Machine-learning estimates, not calculations

Compound & Functional & Remark & Work of separation [J m⁻²] \\
\hline
Pm-3m NiAl(110) on Pmn21 AgCd2GaS4(010) & estimated r²SCAN+rVV10 & this method failed a lab check: work of separation & 1.18 \\
InI(001) on top of ZnCl₂(010) & estimated r²SCAN+rVV10 & - & 0.39 \\
Li(100) on top of HfRu(110) & estimated r²SCAN+rVV10 & - & 2.11 \\
Co₂MnGe(110) on top of LaRh₂(110) & estimated r²SCAN+rVV10 & - & 3.5 \\
Th(100) on top of AlGa₃N₄(010) [wurtzite (11-20)] & estimated r²SCAN+rVV10 & this method failed a lab check: work of separation & 2.46 \\
Au(110) on top of TaIrTe₄(001) & estimated r²SCAN+rVV10 & - & 0.96 \\
Pnma Nb2C(100) on Pnma AlO2H(100) & estimated r²SCAN+rVV10 & this method failed a lab check: work of separation & 1.05 \\
BaAg₅(11-21) on top of TiTc(110) & estimated r²SCAN+rVV10 & - & 2.24 \\